Machine-learning estimates, not calculations

CoPt(101) on top of CaO2(001) by surrogate r2SCAN+rVV10 (remark: this method failed a lab check: work of separation) -> work of interfacial separation 3.29 J/m^2
Ir4Si5(001) on top of FeNi3(100) by surrogate r2SCAN+rVV10 -> work of interfacial separation 4.33 J/m^2
I4/mcm RbN3(101) on R-3m KDyS2(10-11) by surrogate r2SCAN+rVV10 -> work of interfacial separation 0.52 J/m^2
Fm-3m Na2O(110) on Cmc21 ZrGeTe4(010) by surrogate r2SCAN+rVV10 -> work of interfacial separation 0.55 J/m^2
TiO2(100) (P42/mnm) on top of BaO(100) by surrogate r2SCAN+rVV10 -> work of interfacial separation 0.46 J/m^2
Yb(100) on top of Bi2SiO5(100) by surrogate r2SCAN+rVV10 (remark: this method failed a lab check: work of separation) -> work of interfacial separation 2.68 J/m^2
Pnma Sr3GeO(001) on Fm-3m Rb2Se(110) by surrogate r2SCAN+rVV10 -> work of interfacial separation 0.52 J/m^2
WTe2(001) on top of Ni2In3(01-11) by surrogate r2SCAN+rVV10 -> work of interfacial separation 0.73 J/m^2